Machine-learning estimates, not calculations

ML-predicted HSE06 gives C on Zr's site next to Mn on Zr's site in monoclinic ZrO2 (remark: shallow levels aren't counted) a transition level above valence band (-2/-4) of 4.47 eV. ML-predicted HSE06 predicts that Nb on Si's site next to a vacancy of O in zircon-type ZrSiO4 has an energy lowering upon pairing, Nb_Si(-1) + v_O(-1) → Nb_Si–v_O(-2) of 1.76 eV.